Neural-network predictions for materials that may not exist

ML-HSE06 hybrid DFT run on amorphous Mg67Si23Al10 oxide (remark: a learned potential made the glass) finished: estimated gap with tail states = 4.94 eV
ML-HSE06 hybrid DFT run on hexagonal Nb₃TeS₆ (P6₃22, no. 182) finished: estimated band gap = 0.00 eV
ML-r2SCAN meta-GGA run on tetragonal Mg₅Pd₄In₄ (I4/m, no. 87) finished: ħω_p = 5.23 eV
ML-r2SCAN meta-GGA run on orthorhombic Hf₂TiPd₃ (Cmmm, no. 65) finished: ħω_p = 4.47 eV